Neural-network predictions for possibly hypothetical materials:

| compound | space group | system | method | remark | transition level below conduction band (0/-1) [eV] |
|---|---|---|---|---|---|
| InN | P312 | C_N defect | ML-HSE06 | further charges may be stable | 0.1 |
| β-SrNH | - | C_N defect | ML-r2SCAN with HSE06 band edges | further charges may be stable | 1.5 |
| AuAsO4 | C2/c | Sn on As's site | ML-HSE06 | further charges may be stable | 2.2 |
| AgAuCdSiSe4 | I-4 | V_Au defect | ML-HSE06 | further charges may be stable | 1.0 |
| SbPS4 | P-1 | Sr_S defect | ML-r2SCAN+rVV10 with HSE06 band edges | further charges may be stable | 0.9 |
| Y2O3 | C2/m | substitutional vanadium on the Y site | ML-r2SCAN with HSE06 band edges | further charges may be stable | 1.8 |
| As2S3 | P21/c | Sn_As defect | ML-r2SCAN+rVV10 with HSE06 band edges | further charges may be stable | 1.7 |
| Hf3SiO8 | I-42m | V_O defect | ML-DD-RSH-CAM | further charges may be stable | 1.1 |
| As2Se3 | P21/c | O_As defect | ML-HSE06 | further charges may be stable | 1.1 |
| SiP | Cmc21 | Ge_P defect | ML-HSE06 | further charges may be stable | 1.4 |
| BiIrS | P213 | Br on S's site | ML-r2SCAN with HSE06 band edges | further charges may be stable | 0.0 |
| CaNbF7 | Pa-3 | F_i defect | ML-HSE06 | further charges may be stable | 4.4 |
| Sr4Ta2O9 | P21 | O_i defect | ML-r2SCAN with HSE06 band edges | further charges may be stable | 3.2 |
| baghdadite (Ca3ZrSi2O9) | - | Cr_Zr defect | ML-HSE06 | further charges may be stable | 4.0 |
| HfSnO4 | P2/c | H_i defect | ML-DD-RSH-CAM | further charges may be stable | 0.9 |
| Dy2O3 | P-3m1 | Mg_Dy defect | ML-DD-RSH-CAM | further charges may be stable; 4f levels left out | 5.2 |